ML estimates for materials that may not exist (not simulated directly):

With ML-r²SCAN+rVV10, we obtain for PdCrSe<sub>3</sub> (palladium chromium selenide) (space group P3, #143) a shear modulus μ of 24.0 GPa.
Calculations on FeRe<sub>3</sub>O<sub>12</sub> (iron rhenium oxide) (space group P2<sub>1</sub>, #4) with ML-r²SCAN+U yield a shear modulus μ of 14.3 GPa.
With ML-r²SCAN+rVV10, we obtain for ReBrCl3 (space group C2/m) a shear modulus μ of 10.9 GPa.
Calculations on BaAs<sub>2</sub>Te<sub>4</sub> (space group Fdd2, #43) with ML-r²SCAN+rVV10 yield a shear modulus μ of 9.1 GPa.